formula, space group, theory, conduction-band spin-splitting constant α [eV Å]
YTaO4, P-1, ML-r²SCAN + SOC, 0.0000
Zn2InAgI10, P-1, ML-r²SCAN + SOC, 0.0000
CaBiO2Cl, P21/m, ML-r²SCAN + SOC, 0.0000
Na3NbCuH6F16, Pmmm, ML-r²SCAN + SOC, 0.0000
In8ZrRu(BO3)10, P-1, ML-r²SCAN + SOC, 0.0000
NaSrZrZn2PO8, Fdd2, ML-r²SCAN + SOC, 0.0502
C6H10Ag2I2N2Se2, P-1, ML-r²SCAN + SOC, 0.0000
AgIn5Te8, P-42m, ML-r²SCAN + SOC, 0.2451